Machine-learning estimates, not calculations

{"formula": "Fm-3m Li2S(111) on top of P-6c2 BaTiSi3O9(0001)", "xc": "estimated r2SCAN+rVV10", "W_sep [J/m²]": 0.72}
{"formula": "Im-3m Ir3Ge7(110) on top of Imm2 Cu2GeTe3(121)", "xc": "estimated r2SCAN+rVV10", "W_sep [J/m²]": 1.46}
{"formula": "Cmcm YGe(010) on P6/mmm TaB2(10-11)", "xc": "estimated r2SCAN+rVV10", "W_sep [J/m²]": 2.67}
{"formula": "P63mc AlN(0001)A on R-3m AgScO2(0001)", "xc": "estimated r2SCAN+rVV10", "W_sep [J/m²]": 2.4}
{"formula": "R-3 Mo3Te4(11-20) on Cmcm FeAl6(111)", "xc": "estimated r2SCAN+rVV10", "W_sep [J/m²]": 0.84}
{"formula": "P6/mmm NdGa2(10-11) on Pnma ZrPtGe(100)", "xc": "estimated r2SCAN+rVV10", "W_sep [J/m²]": 2.85}
{"formula": "Pm-3m TbZn(100) on top of Pmmn Cu3Al(001)", "xc": "estimated r2SCAN+rVV10", "W_sep [J/m²]": 2.97}
{"formula": "Fm-3m Ag(100) on top of Pnma Ca2Si(001)", "xc": "estimated r2SCAN+rVV10", "remark": "this method failed a lab check: work of separation", "W_sep [J/m²]": 1.5}
{"formula": "Pnma Cr3C2(100) on top of F-43m TiNiSn(110)", "xc": "estimated r2SCAN+rVV10", "remark": "this method failed a lab check: work of separation", "W_sep [J/m²]": 3.88}
{"formula": "Im-3m W(110) on top of Pmn21 Cu2CdSiSe4(010)", "xc": "estimated r2SCAN+rVV10", "remark": "this method failed a lab check: work of separation", "W_sep [J/m²]": 1.93}
{"formula": "Im-3m Ta(100) on top of Cmcm Ca3VN3(001)", "xc": "estimated r2SCAN+rVV10", "remark": "this method failed a lab check: work of separation", "W_sep [J/m²]": 3.05}
{"formula": "Pmn21 Cu2MgSiSe4(010) on top of P-3m1 MgI2(01-11)", "xc": "estimated r2SCAN+rVV10", "W_sep [J/m²]": 0.27}
{"formula": "P6/mmm LaGa2(0001) on top of Fm-3m HgPo(100)", "xc": "estimated r2SCAN+rVV10", "W_sep [J/m²]": 2.43}